Approximate values from a learned model for real and hypothetical materials (not first-principles results).

ML-DFT-r2SCAN predicts that the (1 1 2) surface of In-Fe-Pd compound InFePd₆ in P4/mmm has an electron work function of 4.76 eV.
ML-DFT-r2SCAN gives a neutral Al vacancy in Mn3Ga2Al in Cmmm (Al-rich) an E_form of 2.08 eV.
ML-DFT-r2SCAN predicts that AlVGa₂Si₆Ir₆ in P6̄ has a bulk modulus of 209 GPa.
ML-r2SCAN+rVV10 with HSE06 band edges gives TiS₃ monolayer on a Ti₂CCl₂ electrode (remark: this method failed a lab check) an n-type Schottky barrier height of 0.33 eV.
ML-RPBE predicts that the (2 2 1) surface of calcium scandium arsenide CaSc₃As₄ in Pm3̄m has a ΔE_ads(HCOO) at the RPBE level of -1.89 eV.
ML-r2SCAN+U gives CsBi(SO₄)₂ in Pc a shear modulus μ of 16.6 GPa.
ML-DFT-r2SCAN predicts that the samarium gallium tantalum oxide Sm₆Ga₁₁TaO₂₈ in C2 has an electron effective mass of 0.44 mₑ.
ML-r2SCAN+rVV10 with HSE06 band edges gives a cubic ZrRu(110) contact on trigonal GeO₂(101̄0) (remark: this method failed a lab check) an n-type Schottky barrier height of 0.70 eV.